ML estimates for known or invented materials (not simulated directly):

P-43m Cu3TaTe4(100) on Pnna BiNbO4(010)
functional: ML-r²SCAN+rVV10
remark: this method failed a lab check
ideal work of separation (W_sep): 0.65 J/m^2

Fe₃YS₆ (Cmc2₁, No. 36)
functional: ML-r²SCAN and r²SCAN+rVV10
ε_inf: 9.0

MnRu₂Al₃ (P4/mmm, No. 123)
functional: ML-r²SCAN
formation energy per atom: -0.64 eV per atom

LaYZr₁₀Rh₄ (P6̄m2, No. 187)
functional: ML-r²SCAN
bulk modulus: 100 GPa

Ti₃SiPb₃SO₁₃ (Pmm2, No. 25)
functional: ML-GW (G₀W₀@r²SCAN)
estimated band-gap energy: 3.94 eV

Ca₃La₂Sn₃ (C2/m, No. 12)
functional: ML-r²SCAN
plasma frequency: 1.22 eV

Sr₂SnS₄ (Cmmm, No. 65)
functional: ML-HSEsol
static dielectric constant: 10.6

YCu₉Si₄ (I4/mcm, No. 140)
functional: ML-r²SCAN
formation energy per atom: -0.27 eV per atom

Mg₂PtGa₈ (P4/mmm, No. 123), neutral V_{Ga}, Ga-rich
functional: ML-r²SCAN
E_f: -0.07 eV

NaMgF₃ (101) [Pnma]/Pt₃Ge (112) [I4/mcm] stack
functional: ML-r²SCAN+rVV10
remark: this method failed a lab check
ideal work of separation (W_sep): 0.82 J/m^2

Ag2MgSnS4 (I-4), Si on Ag's site
functional: ML-r²SCAN with HSE06 band edges
remark: further charges may be stable
(+/0) donor level above the valence band: 1.80 eV

SiAlGeON glass (25.1 at.% Si, 8.1 at.% Al, 3.7 at.% Ge, 49.9 at.% O and 13.3 at.% N)
functional: ML-r²SCAN with HSE06's shift
remark: a learned potential made the glass; this method failed a lab check
estimated optical band gap (Tauc): 5.12 eV